Estimated by a model fitted to DFT

Task: estimate the ML-predicted r²SCAN+rVV10 result for monoclinic Ni3Sn4 (001)/cubic LaCd (100).
Answer: work of separation W_sep 2.48 J/m²